Estimates for ideal, clean interfaces

| crystal | method | work of separation [J/m²] |
|---|---|---|
| ZnGa$_2$O$_4$(110) on Pb$_2$ZrTiO$_6$(100) [perovskite (110)] | estimated r²SCAN+rVV10 | 2.8 |
| InGaP$_2$(100) [zincblende (110)] on NdRhO$_3$(001) | estimated r²SCAN+rVV10 | 1.8 |